Estimates, from a fitted model

# ML-estimated lattice parameter c [angstroms]; ML-estimated average atomic volume [Å^3]
SrPbCl₆ (R3̄) 13.42 29
NdNiTl (P-62m) 3.945 22
Rb2NiS2 (I4/mmm) 12.24 29
Gd₂B₅F₂₁ (P4₁2₁2) 9.67 13.0
Au0.96Co0.04 (R-3m) 12.83 16.8
PrNiPS (P4/nmm) 9.79 18.2
Lu₆Fe₁₃Pb (I4/mcm) 7.10 16.2
LaSb₀.₈₇Bi₀.₁₃Te (P4/nmm) 10.97 31